ML estimates:

We ran ML-DFT (r2SCAN) on K3PO4 (space group Pnma) and found that its total (electronic + ionic) dielectric constant is 7.0.